Task: estimate the ML-r2SCAN+rVV10 result for orthorhombic BaTiO3(100) on top of ZrB2(11-20) (remark: this method failed a lab check).
Answer: work of separation 2.43 J/m²

Q: What does ML-r2SCAN+rVV10 give for cubic CdS(100) on top of AlInAs2(100) [zincblende (110)] (remark: this method failed a lab check)?
A: The work of separation is 1.01 J/m².

Q: What does ML-r2SCAN+rVV10 give for R-3m CuFeO2(01-12) on P-3m1 ZrS2(0001) (remark: this method failed a lab check)?
A: The work of separation is 0.50 J/m².

Q: What does ML-r2SCAN+rVV10 give for SnSe2(0001) on top of TmOI(001), coincidence cell 2 (remark: this method failed a lab check)?
A: The work of separation is 0.21 J/m².

Task: estimate the ML-r2SCAN+rVV10 result for TiSi(210) on top of SnWO4(010) (remark: this method failed a lab check).
Answer: work of separation 0.76 J/m²

Task: estimate the ML-r2SCAN+rVV10 result for BaAgP(10-10) on top of CaZn2As2(0001), coincidence cell 3 (remark: this method failed a lab check).
Answer: work of separation 0.74 J/m²

Q: What does ML-r2SCAN+rVV10 give for Bi2TeO6(010) on top of WO3(001) (remark: this method failed a lab check)?
A: The work of separation is 0.81 J/m².

Task: estimate the ML-r2SCAN+rVV10 result for P-62m TaN(11-20) on R-3m CsICl2(0001), fit 4 (remark: this method failed a lab check).
Answer: work of separation 0.25 J/m²